Approximate values: calculated results with some random noise added.

Result for V_{B}-mediated Sn_{B} diffusion in cubic BAs (#216, zinc-blende, doubly negative) (remark: The r2SCAN search in 216 sites also met a path whose top is at only about 3.6 eV), approximate DFT-r2SCAN level, 3D migration barrier: about 4.1 eV.
For platinum interstitial migration in orthorhombic YF₃ (#62, orthorhombic, doubly positive), the [0 1 0] migration barrier expected from approximate DFT-HSE06 is about 1.97 eV.
The approximate DFT-r2SCAN functional places the [0 1 0] migration barrier for chromium interstitial migration in monoclinic Al₂O₃ (#12, θ-phase, net charge 0, unpaired electrons: 4) at about 0.82 eV.
With exchange and correlation described by approximate DFT-HSE06, the [0 1 0] migration barrier for V_{As}-mediated S_{As} diffusion in tetragonal InGaAs₂ (#115, ordered zinc-blende, doubly positive) (remark: The search reached its limit of time before it had tried every likely hop, so a lower path is likelier than usual; The guest and the vacancy have formal charges of one sign, so they may repel, and be kept together only by the definition) is about 2.0 eV.
With approximate DFT-HSE06, the energy barrier for migration within the (0 0 1) plane for silicon interstitial migration in trigonal La₂O₃ (#164, hexagonal, net charge +4) (remark: The lowest form's or the saddle's largest moves, in the smaller cell and then in HSE06, add up to over 0.8 Å, so HSE06's value is less sure) is 2.26 eV.
We report the approximate DFT-r2SCAN 3D migration barrier for Ga migration by the interstitial mechanism in InP (F-43m, zinc-blende, charge +1) as 1.17 eV.
The approximate DFT-r2SCAN number for the 3D migration barrier of boron interstitial migration in Mo is 1.30 eV.
For chromium interstitial migration in tetragonal SnO (#129, tetragonal, singly positive, unpaired electrons: 3) (remark: If the spin changes on the way, to 5 unpaired electrons, the barrier in r2SCAN could be as low as 1.24 eV; If the spin changes on the way, to 5 unpaired electrons, the barrier in HSE06 could be as low as 1.06 eV), we find the approximate DFT-HSE06 energy barrier for migration within the (0 0 1) plane to be 1.67 eV.
Approximate DFT-HSE06 puts the 3D migration barrier for V_{C}-mediated S_{C} diffusion in cubic C (#227, diamond-cubic, net charge 0) (remark: The program warned of excitonic_instability at the lowest form or on the highest hop, so an electronic state may not be the lowest) at about 8.07 eV.
